Within ML-r²SCAN and HSE06, MnS (Fm-3m) is found to have a static dielectric constant of 22.2.
Ta3S2 (I4/mmm, #139) was studied in ML-DFT (r2SCAN), where its resistivity at 300 K equals 26.4 μΩ cm.